Surrogate-model predictions

ML-estimated r2SCAN+rVV10 predicts that Ce(001) bonded to YAlO3(010) (remark: this method failed a lab check: a work of adhesion's change between two substrates) has an interfacial work of separation of 2.9 J m⁻².